# Machine-learning estimates for materials that may not exist (not simulated directly)

monoclinic VCoIr (space group #8)
functional: ML-r2SCAN
estimated VBM–CBM gap: 0.00 eV

Ta3TiNb5VCr4 (space group P21/m)
functional: ML-r2SCAN
estimated VBM–CBM gap: 0.00 eV

monoclinic PbBiO(AsO₄) (space group #12)
functional: ML-r2SCAN
estimated VBM–CBM gap: 3.12 eV

monoclinic K₃MgMn₂Cl₉ (space group #15)
functional: ML-r2SCAN+U
estimated VBM–CBM gap: 4.71 eV

rhombohedral NaMgN (space group #160)
functional: ML-vdW-DF3-opt2
estimated VBM–CBM gap: 0.65 eV

monoclinic Na₃Pu₃Ti₂SnO₁₇ (space group #9)
functional: ML-r2SCAN
estimated VBM–CBM gap: 0.90 eV

monoclinic La₂CuAl₃ (space group #8)
functional: ML-r2SCAN
estimated VBM–CBM gap: 0.00 eV

trigonal TiTe₂ (space group #164)
functional: ML-r2SCAN+U+rVV10
estimated VBM–CBM gap: 0.00 eV